1. Sc4Ge2BiS (P-6m2): ML-r²SCAN minimum unscreened ħω_p over polarizations 1.80 eV
2. Y-Pd-Au-In compound Y3Pd2AuIn3 (P-62m): ML-r²SCAN minimum unscreened ħω_p over polarizations 2.72 eV
3. Ca9Y2AgSb6 (calcium yttrium silver antimonide) (Cmmm): ML-r²SCAN+rVV10 minimum unscreened ħω_p over polarizations 0.64 eV
4. MnFeZn6 (P4/mmm): ML-r²SCAN minimum unscreened ħω_p over polarizations 5.77 eV